Surrogate-model predictions

Crystal  Space group  System  Theory  Remark  Result
HfSiO4  I41/amd  K_Si-V_Si complex  ML-HSE06  shallow levels aren't counted  transition level above valence band (-4/-5) 3.97 eV
wurtzite ZnO  -  Nb on Zn's site next to interstitial Cl  ML-HSE06  shallow levels aren't counted  +4/+3 ionization level above the VBM 1.07 eV
monoclinic ZrO2  P21/c  Al on Zr's site next to interstitial O  surrogate HSE06  shallow levels aren't counted  transition level above valence band (-1/-3) 2.73 eV
Si2N2O  Cmc21  Be_Si-H_i complex  ML-predicted HSE06  shallow levels aren't counted  +1/0 ionization level above the VBM 0.18 eV
monoclinic HfO2  P21/c  one Ca atom in place of a host Hf atom adjacent to Fe at a site normally held by Hf  surrogate HSE06  shallow levels aren't counted  energy of the 0/-1 transition above the valence band top 0.99 eV
wurtzite GaN  P63mc  antimony substituting for gallium next to a Fe_i interstitial  ML-HSE06  shallow levels aren't counted  ε(+2/+1) referenced to the valence band edge 3.05 eV
β-Ga2O3  -  complex of the Li_i defect and one H atom in an interstitial position at nearest-neighbour separation  estimated HSE06  shallow levels aren't counted  transition level above valence band (+2/0) 4.06 eV
4H-SiC  P6₃mc  complex of a C vacancy and C-site vanadium  estimated hybrid DFT (HSE06)  shallow levels aren't counted  triple donor level (2+/3+) above Ev 0.64 eV